# Values estimated by a neural network for real and hypothetical materials (not first-principles results)

ML-r2SCAN run on Y4InAlSi4(121) (space group P4/m, #83) finished: work function = 3.80 eV
ML-r2SCAN run on amorphous SiO2/HfO2 gate stack with 10.9×10¹⁴ cations/cm² in its 50% Sn–50% W oxide dipole layer (remark: a learned potential made the glass; this method failed a lab check; the HfO2 is largely crystalline) finished: threshold shift = -0.218 V
ML-r2SCAN+rVV10 run on MgPd(110) deposited on TiO2(112) (I41/amd), fit 2 (remark: this method failed a lab check) finished: work of separation = 1.17 J/m²
ML-GW (G₀W₀@r2SCAN) run on KSi2P3 (space group C2/c, #15) finished: predicted band gap = 2.02 eV
ML-r2SCAN+rVV10 run on CsRbPdSe2 (space group Imm2) finished: mean electron mass = 0.90 m_e
ML-r2SCAN run on Mg3Zn2As2Se2 (space group R3m, #160) finished: hole mass = 0.54 m_e
ML-r2SCAN with HSE06 band edges run on TaIr3 on AlN(10-10) (remark: this method failed a lab check) finished: electron barrier = 2.99 eV
ML-r2SCAN run on K4GdNp3O12 (space group Im-3m, #229) finished: energy of formation = -2.97 eV/atom
ML-r2SCAN run on Y5ZrW6 (space group Immm, #71) finished: plasma frequency = 3.38 eV
ML-HSE06 run on Rb2SrCd2O4 (space group P21, #4) finished: electronic permittivity = 3.38
ML-HSEsol run on AgZn2GaTe4 (space group I-42m, #121) finished: electronic permittivity = 8.1
ML-r2SCAN+rVV10 run on RbCuTlCl6 (space group P4/nnc) finished: mean electron mass = 12.2 m_e
ML-r2SCAN run on ZrPdGa2 (space group Pnma, #62) finished: shear modulus = 72 GPa
ML-r2SCAN run on CdSn(PO4)2 (space group C2/m, #12) finished: mean electron mass = 0.49 m_e
ML-r2SCAN run on CsCuBeS2 (space group Cmme), neutral Be vacancy, Be-rich finished: defect formation energy = 2.83 eV
ML-HSE06 + spin-orbit coupling run on GaAs0.125Sb0.875/AlP on GaAs(001) (remark: this method failed a lab check) finished: electron barrier from the first layer into the second = -0.47 eV
ML-r2SCAN+rVV10 run on CaSi4N6 (space group R-3) finished: energy of formation = -1.39 eV/atom
ML-r2SCAN run on SiO2–Al2O3–MgO glass (63.5 mol% SiO2, 19.8 mol% Al2O3, 16.8 mol% MgO) (remark: a learned potential made the glass) finished: predicted gap with tail states = 4.46 eV
ML-r2SCAN run on Hf2CuN (space group Cmcm, #63) finished: plasma frequency = 3.55 eV
ML-r2SCAN run on Sc2NiIn8 (space group P4/mmm, #123) finished: predicted band gap = 0.00 eV
ML-r2SCAN with HSE06's shift run on HfO2–SiO2–ZrO2–La2O3 glass (68.8 mol% HfO2, 16.7 mol% SiO2, 10.4 mol% ZrO2, 4.2 mol% La2O3) (remark: a learned potential made the glass; this method failed a lab check) finished: predicted Tauc gap = 5.56 eV
ML-r2SCAN+U run on NaCrTiO4(010) (space group P21/c, #14) finished: surface energy = 1.13 J/m2
ML-r2SCAN run on Cd3Se2S (space group P1, #1) finished: electronic permittivity by r2SCAN = 6.20
ML-r2SCAN run on AuIn7 (space group Fm-3m, #225) finished: predicted band gap = 0.00 eV